Machine-learning estimates, not calculations

Formula, Functional, Remark, Result
ScSi(010) grown on Ir3Si(101), estimated r²SCAN+rVV10, -, work per unit area to separate the interface into two free surfaces 3.91 J/m^2
CrB4(001) grown on PbI2(0001), estimated r²SCAN+rVV10, this method failed a lab check: work of separation, work per unit area to separate the interface into two free surfaces 0.63 J/m^2
ZrIr3(111) grown on Ir(111), estimated r²SCAN+rVV10, -, work per unit area to separate the interface into two free surfaces 5.81 J/m^2
Pm-3m BaSnO3(110) on I-42d CuAlTe2(001), estimated r²SCAN+rVV10, -, work per unit area to separate the interface into two free surfaces 1.53 J/m^2
Ga(100) grown on FeNi3(111), estimated r²SCAN+rVV10, -, work per unit area to separate the interface into two free surfaces 3.4 J/m^2
P4/mmm FeNi(001) on Pbcn Mo2C(101), estimated r²SCAN+rVV10, -, work per unit area to separate the interface into two free surfaces 4.27 J/m^2
CaZn2As2(10-11) grown on Cu2MgSiSe4(010), estimated r²SCAN+rVV10, -, work per unit area to separate the interface into two free surfaces 0.47 J/m^2
Dy2O3(110) grown on SrF2(111), estimated r²SCAN+rVV10, -, work per unit area to separate the interface into two free surfaces 1.05 J/m^2
TiC(100) grown on SiC(100) (F-43m), estimated r²SCAN+rVV10, this method failed a lab check: work of separation, work per unit area to separate the interface into two free surfaces 3.88 J/m^2
Pm-3m Ba3SnO(100) on C2/c Cu6Sn5(001), estimated r²SCAN+rVV10, -, work per unit area to separate the interface into two free surfaces 1.78 J/m^2
CoPt(101) grown on PdCu3(111), estimated r²SCAN+rVV10, -, work per unit area to separate the interface into two free surfaces 3.83 J/m^2
Na(110)/LaScO3(001) (orthorhombic perovskite type), estimated r²SCAN+rVV10, this method failed a lab check: a work of adhesion's change between two substrates, reversible work per unit area to separate the interface into two free surfaces 0.62 J/m^2
Ir(100) grown on IrSi(101), estimated r²SCAN+rVV10, -, work per unit area to separate the interface into two free surfaces 4.77 J/m^2
P63/mmc Ta2GaC(0001) on Fd-3m YIr2(110), estimated r²SCAN+rVV10, -, work per unit area to separate the interface into two free surfaces 5.32 J/m^2
ZrH2(101) grown on TbAs(100), estimated r²SCAN+rVV10, -, work per unit area to separate the interface into two free surfaces 1.56 J/m^2
Pd4Se(100) grown on Cu2GeS3(010), estimated r²SCAN+rVV10, this method failed a lab check: work of separation, work per unit area to separate the interface into two free surfaces 2.13 J/m^2